La2AlFeCo3Ir (space group I4mm, no. 107) by ML-DFT (r2SCAN) → smallest eigenvalue of the unscreened plasma frequency tensor 2.2 eV